Approximate values: calculated results with some random noise added.

System: a defect pair of a Be-for-Ga substitution and a Be-for-Ga substitution in cubic GaAs; functional: approximate HSE; complex binding energy for neutral pair from neutral constituents (positive = bound): -0.17 eV.
For Ga on In's site next to interstitial F in bixbyite In2O3 (Ia-3) (remark: Ga_In–F_i can rearrange into a lower defect; F_i can rearrange into a lower defect), we find the approximate HSE complex binding energy for neutral pair from neutral constituents (positive = bound) to be 0.14 eV.
Within approximate HSE, the complex binding energy for neutral pair from neutral constituents (positive = bound) for an oxygen–hafnium divacancy in HfZrO₄ (Pc, no. 7, an ordered alloy) (remark: the host may rearrange around v_Hf–v_O(0); v_Hf(0) can rearrange into a lower defect; the host may rearrange around v_Hf(0); v_Hf can rearrange into a lower defect) comes to 6.3 eV.
In this work, the complex binding energy for neutral pair from neutral constituents (positive = bound) for a defect pair of a C interstitial defect and substitutional In in diamond cubic Si (Fd3̄m, no. 227) at the approximate HSE level is 1.48 eV.
The approximate HSE prediction for the complex binding energy for neutral pair from neutral constituents (positive = bound) of C on N's site next to Si on N's site in β-Si3N4 (P63/m) is 4.12 eV.
The value we adopt for the approximate HSE complex binding energy for neutral pair from neutral constituents (positive = bound) of a defect pair of a Zr-for-Al substitution and a Ge-for-Al substitution in wurtzite AlN is about 1.31 eV.
Approximate HSE complex binding energy for neutral pair from neutral constituents (positive = bound) for a defect pair of a Sr-for-Zr substitution and an Al-for-Zr substitution in baddeleyite (ZrO₂) (remark: the host may rearrange around Al_Zr–Sr_Zr(0); the host may rearrange around Sr_Zr(0)): about 1.6 eV.
The table lists the approximate HSE complex binding energy for neutral pair from neutral constituents (positive = bound) for a defect pair of a P-for-Ge substitution and a C-for-Si substitution in zinc-blende SiGe (F4̄3m, no. 216, an ordered alloy) (remark: C_Si–P_Ge(0) can rearrange into a lower defect; C_Si(0) can rearrange into a lower defect) as 0.31 eV.
The approximate HSE functional places the complex binding energy for neutral pair from neutral constituents (positive = bound) for a defect pair of a Ta-for-Hf substitution and a Sc-for-Hf substitution in ferroelectric orthorhombic HfO₂ at about 4.10 eV.
As for a defect pair of a Ti-for-Si substitution and a Ge-for-Si substitution in beta-Si₃N₄ (P6₃/m, no. 176), the complex binding energy for neutral pair from neutral constituents (positive = bound) with approximate HSE comes out at 0.18 eV.
Result for a defect pair of a F interstitial defect and a F-for-O substitution in quartz (SiO₂) (P3₂21, no. 154) (remark: the host may rearrange around F_O(0); F_i can rearrange into a lower defect), approximate HSE level, complex binding energy for neutral pair from neutral constituents (positive = bound): about 6.71 eV.
Within approximate HSE, the complex binding energy for neutral pair from neutral constituents (positive = bound) for a defect pair of a W-for-Hf substitution and a S-for-O substitution in monoclinic HfO₂ (P2₁/c, no. 14) (remark: a level of S_O–W_Hf may be missing) comes to 0.54 eV.
[approximate HSE] The complex binding energy for neutral pair from neutral constituents (positive = bound) for a defect pair of a Sc-for-Ti substitution and a La-for-Sr substitution in antiferrodistortive SrTiO₃ (remark: sensitive to the host's soft mode; the perfect host can distort, which the reference lacks) is about 2.99 eV.
As for a defect pair of a F-for-O substitution and an As-for-Si substitution in α-quartz SiO₂ (P3₂21, no. 154) (remark: the host may rearrange around F_O(0)), the complex binding energy for neutral pair from neutral constituents (positive = bound) with approximate HSE comes out at about 5.29 eV.
This section concerns a defect pair of a N-for-As substitution and a Cu-for-Ga substitution in zinc-blende GaAs, whose complex binding energy for neutral pair from neutral constituents (positive = bound) in approximate HSE is about 0.45 eV.
The predicted complex binding energy for neutral pair from neutral constituents (positive = bound) for a defect pair of a Li-for-Be substitution and a Li-for-Be substitution in wurtzite BeO, using approximate HSE, is 0.0 eV.
